Output of a DFT surrogate for real and hypothetical materials (not simulated directly)

Ce₆Ge₄B₃Pt₁₈Rh in Pm was studied in ML-r²SCAN, where its average acoustic velocity equals 2.2 km/s. Sr₁₄In₂Au₆C in P3 was studied in ML-r²SCAN, where its average acoustic velocity equals 1.6 km/s. Within ML-r²SCAN, LaReC₂ in P4/mmm is found to have an average acoustic velocity of 3.7 km/s. Ti₃B₂ in Cmcm was studied in ML-r²SCAN, where its average acoustic velocity equals 6.0 km/s. Ta₂MoB₆ in P6/mmm was studied in ML-r²SCAN, where its average acoustic velocity equals 4.8 km/s. Within ML-r²SCAN, CaYPdAg in F-43m is found to have an average acoustic velocity of 2.2 km/s. In7Sn5Bi in Cm was studied in ML-r²SCAN, where its average acoustic velocity equals 1.3 km/s. Zn3OTe2 in Pnma was studied in ML-r2SCAN+rVV10, where its average acoustic velocity equals 2.1 km/s.